Throughout this document, values are a machine-learned model's estimates of what the named functional would produce, not calculations or measurements. Some random noise has been added.

Estimated defect binding energy (pair and separate parts all uncharged, positive means bound) for the F vacancy as a nearest neighbour of P substituting for F in CaF2 (ML-HSE06): about 3.4 eV.
Evaluating the neutral binding energy (referenced to the two isolated neutral defects, positive if pairing is favoured) for anatase TiO2 with a single Zr interstitial sitting right next to the Zr interstitial with ML-HSE06 gives -0.51 eV.
The value we adopt for the ML-HSE06 defect-pair binding energy (all species neutral, positive for attraction) of the V_Ga defect immediately neighbouring the Al_Ga substitutional defect in InGaAs2 (P-4m2) is 0.6 eV.
ML-HSE06 complex binding energy (sum of the two neutral formation energies minus that of the neutral pair) for one Ta atom in an interstitial position and W at an interstitial site on neighbouring sites in bulk 2H-WS2: about 0.9 eV.
Turning to the first-neighbour pair formed by the N interstitial and La substituting for W in WS2 (P63/mmc), the ML-HSE06 defect-pair binding energy (all species neutral, positive for attraction) amounts to 0.62 eV.
At the ML-HSE06 level, the pair dissociation energy (energy needed to split the neutral pair into isolated neutral defects) for an extra Al atom between lattice sites with Co at a site normally held by W as its nearest neighbour in bulk 2H-WS2 is 2.4 eV.
The ML-HSE06 pair binding energy (energy of the isolated neutral defects minus that of the neutral pair) for a pair of adjacent defects in wurtzite AlN comprising one N atom in an interstitial position and one Sb atom in place of a host N atom is about 1.7 eV.
